Estimates, from a fitted model

# ML-estimated band gap [eV]
CdCu2(SiS3)2 = 2.65
KV2BiO6 = 1.42
Ag3SBr0.2I0.8 = 1.04
CuCSNI0.0095Cl0.0005 = 3.84
Ce2La6Sb2S15 = 1.72
Co0.21Ni0.79TiO3 = 2.33
Cs4Na3Bi9S17 = 1.15
Li2NiGe3S8 = 2.20